In2Np3PuLi4GeS10 (space group Cm) by ML-r²SCAN -> energy offset of the next same-spin conduction band 0.02 eV
FeNiF5 (space group Immm) by ML-r2SCAN+U -> energy offset of the next same-spin conduction band 0.04 eV
URbCs2Se4 (space group Pc) by ML-r2SCAN+rVV10 -> energy offset of the next same-spin conduction band 0.01 eV
Pm2Mn6Ca7FeO23 (space group P1) by ML-r2SCAN+U -> energy offset of the next same-spin conduction band 0.32 eV